Zn0.75Mg0.25Se/Si0.625Ge0.375 on Ge0.875Sn0.125(110); ML-HSE06 with spin–orbit coupling (remark: this method failed a lab check); barrier height for electrons going from the first layer to the second layer: -0.33 eV
InAs₁₋ₓPₓ (x = 0.4375)–In₀.₁₈₇₅Al₀.₈₁₂₅As₀.₅₆₂₅Sb₀.₄₃₇₅ heterointerface grown on In₀.₆₂₅Al₀.₃₇₅As(001); ML-HSE06 with spin–orbit coupling (remark: this method failed a lab check); barrier height for electrons going from the first layer to the second layer: 0.97 eV
InₓGa₁₋ₓSb (x = 0.4375)–GaAs heterointerface grown on GaAs(001); ML-HSE06 with spin–orbit coupling (remark: this method failed a lab check); barrier height for electrons going from the first layer to the second layer: 0.10 eV
InₓGa₁₋ₓAs (x = 0.375)–InₓAl₁₋ₓAs (x = 0.0625) heterointerface grown on GaAs(001); ML-HSE06 with spin–orbit coupling (remark: this method failed a lab check); barrier height for electrons going from the first layer to the second layer: 0.47 eV
In₀.₃₁₂₅Al₀.₆₈₇₅As₀.₂₅P₀.₇₅–AlₓGa₁₋ₓAs (x = 0.8125) heterointerface grown on GaAs(110); ML-HSE06 with spin–orbit coupling (remark: this method failed a lab check); barrier height for electrons going from the first layer to the second layer: 0.13 eV
InₓGa₁₋ₓAs (x = 0.3125)–AlAs₁₋ₓPₓ (x = 0.6875) heterointerface grown on GaAs(001); ML-HSE06 with spin–orbit coupling (remark: this method failed a lab check); barrier height for electrons going from the first layer to the second layer: 0.09 eV
In0.625Ga0.375As0.9375Sb0.0625/GaAs0.6875Sb0.3125 on In0.875Al0.125As(001); ML-HSE06 with spin–orbit coupling (remark: this method failed a lab check); barrier height for electrons going from the first layer to the second layer: 0.31 eV
HgₓCd₁₋ₓTe (x = 0.5)–MgTe heterointerface grown on Hg₀.₆₂₅Zn₀.₃₇₅Te(001); ML-HSE06 with spin–orbit coupling (remark: this method failed a lab check); barrier height for electrons going from the first layer to the second layer: 1.56 eV
GaAs–AlSb heterointerface grown on GaAs(001); ML-HSE06 with spin–orbit coupling (remark: this method failed a lab check); barrier height for electrons going from the first layer to the second layer: -0.01 eV
In₀.₁₈₇₅Al₀.₅₆₂₅Ga₀.₂₅Sb–Al₀.₆₈₇₅Ga₀.₃₁₂₅As₀.₄₃₇₅Sb₀.₅₆₂₅ heterointerface grown on InAs(001); ML-HSE06 with spin–orbit coupling (remark: this method failed a lab check); barrier height for electrons going from the first layer to the second layer: -0.19 eV
InAs₀.₅P₀.₃₁₂₅Sb₀.₁₈₇₅–InAs₁₋ₓPₓ (x = 0.875) heterointerface grown on GaAs(001); ML-HSE06 with spin–orbit coupling (remark: this method failed a lab check); barrier height for electrons going from the first layer to the second layer: 0.25 eV
InₓGa₁₋ₓAs (x = 0.25)–In₀.₃₁₂₅Al₀.₆₈₇₅As₀.₈₇₅Sb₀.₁₂₅ heterointerface grown on In₀.₆₂₅Al₀.₃₇₅As(001); ML-HSE06 with spin–orbit coupling (remark: this method failed a lab check); barrier height for electrons going from the first layer to the second layer: 0.70 eV